Predictions of a model fitted to DFT for materials that may not exist (not calculations).

ML-r²SCAN predicts that amorphous SiO2/HfO2 with an oxide layer of 50% Ca and 50% Pr (remark: a learned potential made the glass; this method failed a lab check; the HfO2 is largely crystalline) has a threshold voltage shift of -0.78 V. ML-r²SCAN predicts that monoclinic Al2 S4 V1 (C2/m, monoclinic) has a G-modulus of 50 GPa. ML-r²SCAN with HSE06 band edges gives H<sub>i</sub> in cubic HfV<sub>2</sub>O<sub>7</sub> (Pa-3, cubic) (remark: further charges may be stable) a (+/0) charge transition level above the VBM of 3.2 eV. ML-HSE gives Se<sub>P</sub> in monoclinic K3 P14 (P2<sub>1</sub>/c, monoclinic) (remark: further charges may be stable) an acceptor ionization energy (0/-) of 1.8 eV. ML-r²SCAN+rVV10 gives Fm-3m NaCl(100) on P63/mmc PdTe(10-10) (remark: this method failed a lab check) a work of separation (WoS) of 0.2 J m⁻². ML-HSE06 with spin–orbit coupling gives the Ga<sub>0.5625</sub>Al<sub>0.4375</sub>Sb–AlSb heterointerface, strained to In<sub>0.25</sub>Ga<sub>0.75</sub>Sb (110) (remark: this method failed a lab check) a valence band offset of Al<sub>0.4375</sub>Ga<sub>0.5625</sub>Sb with respect to AlSb of 0.3 eV. ML-r²SCAN gives monoclinic Br1 La1 O4 W1 (Pc, monoclinic) a valence-band hole effective mass of 1.3 m0. ML-r²SCAN+rVV10 with HSE06 band edges predicts that HgF<sub>2</sub>(111) (Fm-3m) grown on Pr<sub>2</sub>O<sub>3</sub>(100) (Ia-3) (remark: 4f levels left out) has a valence band offset of HgF<sub>2</sub> with respect to Pr<sub>2</sub>O<sub>3</sub> of -1.4 eV. ML-r²SCAN predicts that monoclinic Ca3 Ce2 Hf1 N6 (C2/m, monoclinic) has a CBM effective mass of 6 m0. ML-r²SCAN+rVV10 gives amorphous Ge<sub>0.78</sub>Zn<sub>0.13</sub>Ga<sub>0.09</sub>O<sub>1.82</sub> (remark: a learned potential made the glass) a formation energy of -1.7 eV/atom. ML-r²SCAN predicts that the (131) surface of orthorhombic Cu2 Mn1 Pt3 (Cmmm, orthorhombic) has a work function of 5.0 eV. ML-r²SCAN predicts that InAlAs<sub>2</sub>(001) contacted by HfMo<sub>2</sub> has a specific interface energy γ<sub>i</sub> of 0.4 J m⁻². ML-r²SCAN predicts that amorphous Fe<sub>0.76</sub>B<sub>0.15</sub>P<sub>0.09</sub> (remark: a learned potential made the glass) has a ρ of 7.2 g/cm^3. ML-HSE gives rhombohedral Cr1 Cs2 F6 Li1 (R-3m, rhombohedral) a predicted bandgap of 5.9 eV. ML-r²SCAN+rVV10 predicts that amorphous P<sub>0.51</sub>Sb<sub>0.18</sub>Te<sub>0.16</sub>As<sub>0.15</sub> (remark: a learned potential made the glass) has a ρ of 4.5 g/cm^3. ML-r²SCAN+rVV10 predicts that tetragonal Al1 Na2 Se4 Tl1 (I-4, tetragonal) has a CBM effective mass of 0.3 m0.